Output of a DFT surrogate (not calculations):

Calculations on the (211) surface of MgNb2Co2 (space group P4/mbm) with ML-r²SCAN yield a surface energy σ of 2.1 J/m^2. With ML-r²SCAN, we obtain for melt-quenched amorphous gallium barium yttrium oxide (Ba/(Ga+Ba+Y) = 0.35, Y/(Ga+Ba+Y) = 0.1) (remark: a learned potential made the glass) a formation energy E_f of -2.7 eV/atom. With ML-r²SCAN+rVV10, we obtain for a (110)-oriented surface of orthorhombic K2PdSb (space group Cmcm) a surface energy σ of 0.3 J/m^2. Calculations on triclinic Hg2SnBr6 (space group P-1) with ML-r²SCAN+rVV10 yield a mh* of 1.6 mₑ. With ML-TASK, we obtain for K2Ca7Si4O16 (space group P63mc) a predicted electronic band gap of 6.8 eV. With ML-r²SCAN, we obtain for Sc3Nb2Zn4Rh2 (space group I4/mmm) a free-carrier plasma frequency of 3.3 eV. Calculations on TeRu7Pt16RhAu7 (space group R-3m) with ML-GGA-PBEsol yield a formation enthalpy of 0.0 eV/atom. Calculations on monoclinic BaScO(AsO4) (space group C2/c) with ML-r²SCAN yield a predicted electronic band gap of 3.5 eV. With ML-r²SCAN, we obtain for orthorhombic LiAlSiO4 (space group Pnma) an ε_inf of 2.8. Calculations on the (001) surface of TiV2N (space group P4/nmm) with ML-r²SCAN yield an adsorption energy E_ads of C at the r2SCAN level of 3.6 eV. Calculations on a (201)-oriented surface of orthorhombic Nb2Ge (space group Pnma) with ML-r²SCAN yield a work function of 4.2 eV. With ML-HSE06+D3, we obtain for tetragonal ErOBr (space group P4/nmm) a formation enthalpy of -3.2 eV/atom. Calculations on amorphous Si79Y21 oxynitride with 10% N with ML-r²SCAN (remark: a learned potential made the glass) yield a formation energy E_f of -2.9 eV/atom. With ML-r²SCAN+rVV10, we obtain for rhombohedral RbBiO2 (space group R-3m) a bulk modulus B0 of 71 GPa. With ML-r²SCAN+rVV10, we obtain for melt-quenched amorphous HfZrAlON (15.3 at.% Hf, 12.4 at.% Zr, 7.8 at.% Al, 59.3 at.% O and 5.2 at.% N) (remark: a learned potential made the glass) a ΔEf of -3.4 eV/atom. With ML-r²SCAN+rVV10 with HSE06 band edges, we obtain for Fm-3m Au(111) on I-42d ZnSiAs2(110) (remark: this method failed a lab check) a Schottky barrier Φn of 1.1 eV.